Estimates, from a fitted model

Columns: ML-estimated volume per atom [Å³]; ML-estimated Young's modulus E [gigapascals]; ML-estimated α_L [10⁻⁶/K]
SmNiIn2 [Cmcm] is 21.1 99 15
CaNa₂Si₄ is 23.6 49.4 19
NaMoPS₆ is 23.4 24.3 22
K₂MnPHO₃F₄ is 13.72 46.7 22
KYSe₂ [R-3m, no. 166] is 28.6 62 17
Ba₀.₉₇Ca₀.₀₃O is 21.1 94 17
CeIn is 29.7 61 14
Nd₁₂C₆I₁₇ is 32.8 33.4 19
PrTaO4 is 13.37 178 9
Ca₀.₇₃₉₅Mn₀.₀₀₃Al₁.₉₄Fe₀.₀₉₉Si₃Cu₂.₂₁₈₅O₁₂ is 9.57 268 5.7
Cs₂KRh₃F₁₂ [R-3m, no. 166] is 16.00 54 19
Li₄Be₃V₃ClO₁₂ is 12.00 89 13
Ca₃YB₉O₁₈ [P6₃/m, no. 176] is 10.50 113 11
CuBe₂BS₃F₃ is 15.03 58 12
C₄.₉₂N₀.₀₈H₃Te is 13.31 13.4 27
Rb₃V₂S₁₁ is 26.3 21.2 28